non-crystalline SiO2-La2O3-Ta2O5 (molar ratio 81.7:10.1:8.3) was studied in ML-DFT (r2SCAN) (remark: a learned potential made the glass), where its energy of formation equals -3.1 eV per atom.

Pnma MgB4(101) on P4/nmm PrOBr(001) was studied in ML-r2SCAN+rVV10 with HSE06 band edges (remark: 4f levels left out), where its hole barrier from the film into the substrate equals 4.5 eV.